Estimates for ideal, clean interfaces

{"formula": "Pm-3m Ti3AlN(100) on Cmc21 Al4CO4(010)", "xc": "ML-predicted r²SCAN+rVV10", "remark": "this method failed a lab check: work of separation", "interface separation energy [J m-2]": 1.13}
{"formula": "orthorhombic NiSi(001)/cubic GaAs(110)", "xc": "ML-predicted r²SCAN+rVV10", "remark": "this method failed a lab check: work of separation", "interface separation energy [J m-2]": 1.5}
{"formula": "cubic ScB12(110)/hexagonal Ru7B3(11-20)", "xc": "ML-predicted r²SCAN+rVV10", "interface separation energy [J m-2]": 4.89}
{"formula": "cubic HfW2(110)/tetragonal Hf5Te4(100)", "xc": "ML-predicted r²SCAN+rVV10", "interface separation energy [J m-2]": 2.23}
{"formula": "orthorhombic BaCu2Se2(101)/rhombohedral Ba2NF(0001)", "xc": "ML-predicted r²SCAN+rVV10", "interface separation energy [J m-2]": 1.13}
{"formula": "cubic SrZrO3(100)/cubic LaN(100)", "xc": "ML-predicted r²SCAN+rVV10", "interface separation energy [J m-2]": 1.33}
{"formula": "cubic ThRh3(111)/hexagonal Pd2Ge(11-21)", "xc": "ML-predicted r²SCAN+rVV10", "interface separation energy [J m-2]": 3.39}
{"formula": "hexagonal Be(0001)/cubic CdTe(111)B", "xc": "ML-predicted r²SCAN+rVV10", "remark": "this method failed a lab check: work of separation", "interface separation energy [J m-2]": 0.56}
{"formula": "Cmcm Ca3VN3(010) on F-43m ZnTe(111)A", "xc": "ML-predicted r²SCAN+rVV10", "interface separation energy [J m-2]": 0.85}
{"formula": "cubic ZnSe(110)/rhombohedral NaTmS2(10-14)", "xc": "ML-predicted r²SCAN+rVV10", "interface separation energy [J m-2]": 0.51}
{"formula": "P6/mmm ZrB2(10-11) on Pnnm InS(010)", "xc": "ML-predicted r²SCAN+rVV10", "remark": "this method failed a lab check: work of separation", "interface separation energy [J m-2]": 2.25}
{"formula": "cubic LaPb3(111)/cubic Li2Te(111)", "xc": "ML-predicted r²SCAN+rVV10", "remark": "this method failed a lab check: work of separation", "interface separation energy [J m-2]": 0.44}
{"formula": "orthorhombic ZrSi(010)/orthorhombic Ca3SiO(100)", "xc": "ML-predicted r²SCAN+rVV10", "remark": "this method failed a lab check: work of separation", "interface separation energy [J m-2]": 1.13}
{"formula": "cubic TbAs(100)/tetragonal AuBr(001)", "xc": "ML-predicted r²SCAN+rVV10", "remark": "this method failed a lab check: work of separation", "interface separation energy [J m-2]": 0.54}
{"formula": "P42/mnm IrO2(100) on Fm-3m SrS(100)", "xc": "ML-predicted r²SCAN+rVV10", "remark": "this method failed a lab check: work of separation", "interface separation energy [J m-2]": 0.99}
{"formula": "cubic Pt(111)/tetragonal Pd4Se(100)", "xc": "ML-predicted r²SCAN+rVV10", "interface separation energy [J m-2]": 3.4}
{"formula": "cubic ZrC(100)/tetragonal PtS(001)", "xc": "ML-predicted r²SCAN+rVV10", "remark": "this method failed a lab check: work of separation", "interface separation energy [J m-2]": 2.36}
{"formula": "W(110) (Im-3m)/orthorhombic Cu3Ge(001)", "xc": "ML-predicted r²SCAN+rVV10", "interface separation energy [J m-2]": 3.66}
{"formula": "Pnma LaInO3(100) on P-4m2 InGaAs2(100) [zincblende (110)]", "xc": "ML-predicted r²SCAN+rVV10", "interface separation energy [J m-2]": 1.31}
{"formula": "tetragonal Ti5Se4(110)/rhombohedral CuCrO2(1-102)", "xc": "ML-predicted r²SCAN+rVV10", "remark": "this method failed a lab check: work of separation", "interface separation energy [J m-2]": 0.93}
{"formula": "cubic SmRh(110)/orthorhombic Ni2Si(101)", "xc": "ML-predicted r²SCAN+rVV10", "interface separation energy [J m-2]": 3.21}
{"formula": "Fd-3m LuRh2(100) on P63/mmc Nd(0001)", "xc": "ML-predicted r²SCAN+rVV10", "interface separation energy [J m-2]": 3.3}
{"formula": "cubic Ca(110)/hexagonal ScB2(11-20)", "xc": "ML-predicted r²SCAN+rVV10", "interface separation energy [J m-2]": 2.19}
{"formula": "cubic Mo(110)/orthorhombic Ca3SiO(110)", "xc": "ML-predicted r²SCAN+rVV10", "remark": "this method failed a lab check: work of separation", "interface separation energy [J m-2]": 1.97}
{"formula": "monoclinic TaSe3(001)/cubic Fe(111)", "xc": "ML-predicted r²SCAN+rVV10", "interface separation energy [J m-2]": 2.3}
{"formula": "cubic HoMg(100)/orthorhombic SrSn(010)", "xc": "ML-predicted r²SCAN+rVV10", "interface separation energy [J m-2]": 1.12}
{"formula": "P21/c HfO2(10-1) on I41/a SrWO4(101)", "xc": "ML-predicted r²SCAN+rVV10", "interface separation energy [J m-2]": 0.97}
{"formula": "cubic YIr2(111)/tetragonal MnO2(101)", "xc": "ML-predicted r²SCAN+rVV10", "remark": "this method failed a lab check: work of separation", "interface separation energy [J m-2]": 3.74}
{"formula": "trigonal Sc2C(01-11)/monoclinic Lu2Si2O7(110)", "xc": "ML-predicted r²SCAN+rVV10", "remark": "this method failed a lab check: work of separation", "interface separation energy [J m-2]": 1.32}
{"formula": "hexagonal CaAgAs(10-10)/rhombohedral MoS2(0001)", "xc": "ML-predicted r²SCAN+rVV10", "interface separation energy [J m-2]": 0.65}
{"formula": "Pm-3m YPt3(111) on C2/m As2Te3(100)", "xc": "ML-predicted r²SCAN+rVV10", "remark": "this method failed a lab check: work of separation", "interface separation energy [J m-2]": 1.68}
{"formula": "cubic LaMg(100)/cubic HfIr3(111)", "xc": "ML-predicted r²SCAN+rVV10", "interface separation energy [J m-2]": 3.32}